Estimates, from a fitted model

Columns: ML-estimated bulk modulus [GPa]; ML-estimated coefficient of thermal conductivity [W/m·K]
B0.67C0.61N0.39 = 300 129
Mg₂SiH₂O₅ = 70 6.3
MoPH₅CO₇ = 25 1.96
Yb₀.₁₅Ti₀.₈₅H₂ = 110 11.2
Ce₀.₁₅Nd₁.₈₅O₃ = 130 2.35
BaAu₂.₂Ge₁.₈ = 69 15.1
Sc₂CdO₄ = 170 7.2
Si₂Au = 110 16.2
Na₂RhS₃ = 54 2.53
Yb₀.₁Y₀.₉ = 39 4.91
TeZn₀.₉₈Cd₀.₀₂ = 50 8.2
PrIr₂P₂ (I4/mmm) = 170 12.0
LuAlS3 = 56 2.03
SmNO₄ = 80 2.67
Al₂H₉K₃ = 16 3.27
NZn₂ = 110 17.8
AgC₃ (I4₁/a) = 55 10.0
Hf₂IrS = 180 10.2
GdPt₃B (P4mm) = 180 22.6
MgCuO2 = 130 10.3
LaNiZr₅ = 74 1.94
Ba2ZrF8 = 53 1.69
MnCuSe2 = 54 6.8
Nd₀.₉₅La₀.₀₅B₆ = 170 72
La₂Ti₂S₇ = 70 0.69
W2O = 320 17.8
FeSi(OH)₆ = 68 2.19
Ce₂Si₃.₂₃Al₀.₅O₂.₇₇N₃.₅ (P4̄2₁m) = 140 5.2
Y2ErSi2 = 78 6.7
Ca3P2H12 (P21/c) = 31 3.43
Eu₃Si₅ = 63 2.73
BaCuGe = 50 5.7